Machine-learning estimates (not first-principles results):

Task: estimate the ML-r2SCAN+rVV10 result for 1L-α-In₂Se₃ (tetrahedral In down) supported on Cd(0001).
Answer: ideal work of separation (unrelaxed) 0.36 J m⁻²

Task: estimate the ML-r2SCAN+rVV10 result for monolayer HfSe2 on Tl(0001).
Answer: ideal work of separation (unrelaxed) 0.55 J m⁻²

Q: What does ML-r2SCAN+rVV10 give for monolayer BiOI on PdBi2?
A: The ideal work of separation (unrelaxed) is 0.29 J m⁻².

Task: estimate the ML-r2SCAN+rVV10 result for 1L-BiOI supported on ZrSiS.
Answer: ideal work of separation (unrelaxed) 0.25 J m⁻²

Q: What does ML-r2SCAN+rVV10 give for 1L-GeS supported on Ti₂CCl₂?
A: The ideal work of separation (unrelaxed) is 0.25 J m⁻².

Q: What does ML-r2SCAN+rVV10 give for monolayer PtSe2 on Ni(100)?
A: The ideal work of separation (unrelaxed) is 1.83 J m⁻².

Task: estimate the ML-r2SCAN+rVV10 result for monolayer GaTe on Ca2N.
Answer: ideal work of separation (unrelaxed) 1.48 J m⁻²

Task: estimate the ML-r2SCAN+rVV10 result for 1L-BiOBr supported on Ru(101̄0).
Answer: ideal work of separation (unrelaxed) 0.71 J m⁻²

Task: estimate the ML-r2SCAN+rVV10 result for monolayer WSe2 on ZrSiS.
Answer: ideal work of separation (unrelaxed) 0.31 J m⁻²

Q: What does ML-r2SCAN+rVV10 give for 1L-SnSe supported on Cd(101̄0)?
A: The ideal work of separation (unrelaxed) is 0.56 J m⁻².

Task: estimate the ML-r2SCAN+rVV10 result for 1L-GaSe supported on Au(100).
Answer: ideal work of separation (unrelaxed) 0.55 J m⁻²

Q: What does ML-r2SCAN+rVV10 give for 1L-GaTe supported on NiAl(110)?
A: The ideal work of separation (unrelaxed) is 0.54 J m⁻².

Task: estimate the ML-r2SCAN+rVV10 result for 1L-GeS supported on NiSi₂(111).
Answer: ideal work of separation (unrelaxed) 1.08 J m⁻²

Q: What does ML-r2SCAN+rVV10 give for 1L-GeS supported on Pd(100)?
A: The ideal work of separation (unrelaxed) is 2.96 J m⁻².

Q: What does ML-r2SCAN+rVV10 give for 1L-SnS₂ supported on ZrC(100)?
A: The ideal work of separation (unrelaxed) is 0.92 J m⁻².

Q: What does ML-r2SCAN+rVV10 give for monolayer ZrNCl on Pb(100)?
A: The ideal work of separation (unrelaxed) is 0.28 J m⁻².

Q: What does ML-r2SCAN+rVV10 give for 1L-MoSSe (Se side down) supported on Hf(101̄0)?
A: The ideal work of separation (unrelaxed) is 2.22 J m⁻².

Q: What does ML-r2SCAN+rVV10 give for 1L-SnSe supported on Co(0001)?
A: The ideal work of separation (unrelaxed) is 2.30 J m⁻².

Task: estimate the ML-r2SCAN+rVV10 result for 1L-arsenene supported on HfN(100).
Answer: ideal work of separation (unrelaxed) 1.71 J m⁻²

Task: estimate the ML-r2SCAN+rVV10 result for 1L-α-In₂Se₃ (octahedral In down) supported on Ru(112̄0).
Answer: ideal work of separation (unrelaxed) 4.66 J m⁻²

Q: What does ML-r2SCAN+rVV10 give for monolayer PtTe2 on Cd(10-10)?
A: The ideal work of separation (unrelaxed) is 0.52 J m⁻².

Q: What does ML-r2SCAN+rVV10 give for monolayer WSSe (S side down) on TaC(100)?
A: The ideal work of separation (unrelaxed) is 0.67 J m⁻².

Task: estimate the ML-r2SCAN+rVV10 result for monolayer BiOCl on Au(100).
Answer: ideal work of separation (unrelaxed) 0.40 J m⁻²

Task: estimate the ML-r2SCAN+rVV10 result for 1L-TiS₃ supported on As(0001).
Answer: ideal work of separation (unrelaxed) 0.32 J m⁻²

Task: estimate the ML-r2SCAN+rVV10 result for 1L-WSe₂ supported on NiSi₂(111).
Answer: ideal work of separation (unrelaxed) 0.36 J m⁻²

Task: estimate the ML-r2SCAN+rVV10 result for 1L-MoSe₂ supported on IrTe₂.
Answer: ideal work of separation (unrelaxed) 0.32 J m⁻²

Task: estimate the ML-r2SCAN+rVV10 result for 1L-MoTe₂ supported on Ta₂Se.
Answer: ideal work of separation (unrelaxed) 0.34 J m⁻²

Q: What does ML-r2SCAN+rVV10 give for 1L-SnS supported on WSi₂(110)?
A: The ideal work of separation (unrelaxed) is 1.51 J m⁻².

Task: estimate the ML-r2SCAN+rVV10 result for 1L-GaTe supported on Ru(101̄0).
Answer: ideal work of separation (unrelaxed) 1.61 J m⁻²

Task: estimate the ML-r2SCAN+rVV10 result for 1L-h-BN supported on Ru(101̄1).
Answer: ideal work of separation (unrelaxed) 0.66 J m⁻²

Q: What does ML-r2SCAN+rVV10 give for monolayer HfSe2 on VTe2?
A: The ideal work of separation (unrelaxed) is 0.27 J m⁻².

Task: estimate the ML-r2SCAN+rVV10 result for monolayer GaS on AuIn2(111).
Answer: ideal work of separation (unrelaxed) 0.28 J m⁻²